{"compound": "Sr3Zn2Ga5Pd6", "space_group": "Immm", "method": "ML-r2SCAN", "Debye temperature [K]": 219}
{"compound": "Y3Al2Ga4", "space_group": "P3", "method": "ML-r2SCAN", "average phonon wavenumber [1/cm]": 163}
{"compound": "orthorhombic Ag4AlCa", "space_group": "Cmcm, No. 63", "method": "ML-r2SCAN", "ε_2^inter(2 eV)": 9}
{"compound": "tetragonal GeInLaPt2", "space_group": "P4/nmm, No. 129", "method": "ML-r2SCAN", "ε_2^inter(3 eV)": 10}
{"compound": "orthorhombic Ca3OTe2", "space_group": "Pnma, No. 62", "system": "for T = 300 K", "method": "ML-r²SCAN+rVV10", "wave-like tunneling share of κ_L in percent": 9}
{"compound": "triclinic CuPd5Zr6", "space_group": "P-1, No. 2", "method": "ML-r2SCAN", "second-order elastic constant C11 [GPa]": 186}
{"compound": "hexagonal B10Ta5TiV2", "space_group": "P6mm, No. 183", "method": "ML-r2SCAN", "reflectance (λ = 450 nm) [%]": 47}
{"compound": "cubic Mg7O8V", "space_group": "Fm-3m, No. 225", "method": "ML-r²SCAN+U", "highest spin moment in any atom-centred sphere [μB]": 2.2}
{"compound": "orthorhombic Ni3P3Sn2V", "space_group": "Pmna, No. 53", "method": "ML-r2SCAN", "lowest plasmon frequency [eV]": 19}
{"compound": "orthorhombic CuGe4HfMg", "space_group": "Cmcm, No. 63", "method": "ML-r2SCAN", "reflectance (λ = 633 nm) [%]": 61}
{"compound": "tetragonal Cr2MoO12Ta2Ti", "space_group": "I4/mmm, No. 139", "method": "ML-r²SCAN+U", "second-order elastic constant C11 [GPa]": 528}
{"compound": "orthorhombic BaCu4IrRh", "space_group": "Imm2, No. 44", "method": "ML-r2SCAN", "reflectance (λ = 650 nm) [%]": 57}